Estimated by a model fitted to DFT

Crystal  Theory  Remark  Work of separation [J m⁻²]
pyroxene-type BiGaO₃(001) deposited on trigonal SrSb₂O₆(101̄1)  ML-predicted r2SCAN+rVV10  -  1.09
orthorhombic Mo₂C(111) deposited on cubic Fe(110)  ML-predicted r2SCAN+rVV10  -  4
P3121 GaPO4(0001) on Pnma PbBr2(001)  ML-predicted r2SCAN+rVV10  -  1.13
cubic BaNbO₃(100) deposited on rhombohedral Sb₂TeSe₂(0001)  ML-predicted r2SCAN+rVV10  this method failed a lab check: work of separation  0.89
fcc Ni(111) deposited on cubic NiAl(111)  ML-predicted r2SCAN+rVV10  -  4.05
tetragonal AgAlS₂(101) deposited on defect chalcopyrite ZnAl₂Te₄(100)  ML-predicted r2SCAN+rVV10  -  0.31
antifluorite Ir₂P(110) deposited on fluorite ThO₂(110)  ML-predicted r2SCAN+rVV10  this method failed a lab check: work of separation  1.77
orthorhombic SrNbO₃(010) deposited on orthorhombic PtGe(001)  ML-predicted r2SCAN+rVV10  -  1.72
rhombohedral LiPb(112̄0) deposited on monoclinic Ga₂O₃(100)  ML-predicted r2SCAN+rVV10  this method failed a lab check: work of separation  0.73
hexagonal LaZn₅(0001) deposited on tetragonal BaTiO₃(100)  ML-predicted r2SCAN+rVV10  this method failed a lab check: work of separation  1.7
monoclinic TiO(201) deposited on fcc Au(110)  ML-predicted r2SCAN+rVV10  -  2.76
Pm-3m YbIn(110) on C2/c ZnSiO3(100)  ML-predicted r2SCAN+rVV10  this method failed a lab check: work of separation  2.79
V(110)/Nb-terminated NbB₂(0001) interface  ML-predicted r2SCAN+rVV10  this method has passed no lab check, and failed one on pairs that react  5.35
B2 HoRh(110) deposited on cubic TmAu(111)  ML-predicted r2SCAN+rVV10  -  2.46
TiN(001)/β-silicon nitride-structured Si₃N₄(101̄0) interface  ML-predicted r2SCAN+rVV10  this method failed its lab check  1.32
tetragonal CoPt(100) deposited on hexagonal GaS(0001)  ML-predicted r2SCAN+rVV10  this method failed a lab check: work of separation  1.04